Estimated by a model fitted to DFT

formula	space group	system	functional	result
CdTe	-	Bi in interstitial configuration in charge state +2, zinc-blende	estimated HSE06	activation energy for migration 1.05 eV
4H-SiC	-	+1 state of W_int	ML-estimated r2SCAN	migration barrier 2.44 eV
ZrO2	P42/nmc	Ti migration by the vacancy mechanism, tetragonal, on Zr's site, paired with a vacancy of Zr, charge -4	estimated r2SCAN	rate-limiting migration barrier 2.89 eV
WSe2	P63/mmc	interstitially diffusing Pd with charge +1, bulk 2H	ML-predicted HSE06	migration energy 0.78 eV
AlN	P63mc	C migration by the interstitial mechanism, wurtzite, charge 0	surrogate r2SCAN	migration barrier 1.79 eV
Ge	Fd-3m	Ga migration by the vacancy mechanism, diamond-cubic, on Ge's site, paired with a vacancy of Ge, charge -1	ML-predicted r2SCAN	kinetic barrier to long-range diffusion 1.08 eV
rock-salt TiN	-	Ca on Ti moving with a neighbouring V_Ti	ML-predicted r2SCAN	migration barrier 3.78 eV
zinc-blende InP	-	0 state of interstitial Ti atoms	ML-r2SCAN	migration barrier 1.16 eV
InGaAs2	P-4m2	interstitially diffusing Sn in charge state +4, ordered zinc-blende	ML-estimated r2SCAN	activation energy for migration 1.43 eV
LiTaO3	R3c	Pd migration by the interstitial mechanism, rhombohedral, charge 0	surrogate r2SCAN	long-range migration barrier 0.8 eV
ZnTe	F-43m	interstitial Sb diffusion, zinc-blende, charge -1	surrogate r2SCAN	activation energy for migration 0.71 eV
TiO2	P42/mnm	Mo_i in charge state +3, rutile	ML-estimated r2SCAN	diffusion barrier 1.79 eV
MoS2	P63/mmc	hydrogen migration by the interstitial mechanism, bulk 2H, charge -1	ML-r2SCAN	kinetic barrier to long-range diffusion 0.72 eV
HfO2	P21/c	As_int with charge +5, monoclinic	ML-estimated HSE06	long-range migration barrier 2.83 eV
bixbyite In2O3	-	Ge atom at an interstitial site, q = +4	ML-r2SCAN	long-range migration barrier 1.49 eV
SnO2	P42/mnm	interstitial Mo diffusion, rutile, charge +2	ML-predicted HSE06	rate-limiting migration barrier 1.28 eV
BeO	-	vacancy-mediated Ta_Be (V_Be partner) in the +1 charge state, wurtzite	estimated r2SCAN	energy barrier for diffusion (excluding formation) 2.68 eV
Y3Al5O12	-	mobile interstitial B with charge -1, garnet	ML-predicted HSE06	migration barrier 1.39 eV
Si2N2O	Cmc21	interstitial Zn, q = +1, orthorhombic	ML-r2SCAN	migration barrier 0.46 eV
NiSi2	Fm-3m	N_Ni–V_Ni pair, fluorite-type	ML-estimated r2SCAN	activation energy for migration 2.78 eV
HfSiO4	I41/amd	Pd migration by the interstitial mechanism, zircon-type, charge +4	estimated r2SCAN	kinetic barrier to long-range diffusion 1.34 eV
zinc-blende GaAs	-	C in interstitial configuration carrying total charge +2	ML-predicted r2SCAN	rate-limiting migration barrier 0.97 eV
Sc2O3	Ia-3	vacancy-assisted Y on Sc sites (with V_Sc) with charge -3, bixbyite	surrogate HSE06	migration barrier 2.75 eV
ZrSiO4	-	diffusing Se interstitials in charge state +4, zircon-type	ML-predicted HSE06	diffusion barrier 1.7 eV